As2 K3 Lu1 O8 in P-3m1 by ML-r²SCAN → electronic permittivity 2.80
As1 Fe1 P1 Si1 in Pnma by ML-r²SCAN → electronic permittivity by r2SCAN 20.2
Mo1 O6 Y2 in I4_1/acd by ML-r²SCAN+U → electronic permittivity 4.17
Gd2 O3 Y1 in R-3 by ML-r²SCAN → electronic permittivity 11.1